Neural-network predictions for materials that may not exist (not first-principles results)

crystal; symmetry; theory; predicted bandgap energy [eV]
cesium thallium indium chloride CsTl₂InCl₆; #148; ML-r2SCAN+rVV10; 4.0